1L-WSe2 covered by a-Zr0.8Ga0.2O1.9 by ML-r²SCAN with hybrid band edges (remark: a learned potential made the glass; this method failed a lab check) => conduction-band offset ΔE_c (Zr0.8Ga0.2O1.9 relative to WSe2) 1.03 eV
TiGa3Ag3CO9 (space group C2/c), (101) surface by ML-r2SCAN meta-GGA => IP 5.63 eV
amorphous Si0.76Al0.14Sc0.1O1.144N0.49 by ML-r2SCAN meta-GGA (remark: a learned potential made the glass) => formation energy -2.37 eV atom⁻¹
C13H18O2(110) surface (space group P-1) by ML-r²SCAN+rVV10 => IP 5.37 eV